LiTi2SiO2 (P63/mmc), (0001) surface by ML-r2SCAN meta-GGA -> surface energy γ 0.8 J m-2
O3PdV (Cmcm, #63), (110)-oriented surface by ML-r2SCAN meta-GGA -> surface energy γ 0.5 J m-2